A fitted model's guesses for real and hypothetical materials (not simulated directly)

Calculations on largely disordered CdPt on amorphous ZrO2 with ML-r²SCAN (remark: a learned potential made the glass; this method failed a lab check) yield an EWF of 4.44 eV.
With ML-r²SCAN, we obtain for NaHPO₄·H₂O in Cc an ε(0) of 5.26.